Q: What does ML-DFT (r2SCAN) give for MgCoIrRh4 [Immm]?
A: The second-order elastic constant C66 is 132.1 GPa.

Q: What does ML-DFT (r2SCAN) give for Sr7Al5Te2Rh7Pb23 [Cmcm, orthorhombic]?
A: The second-order elastic constant C66 is 27.1 GPa.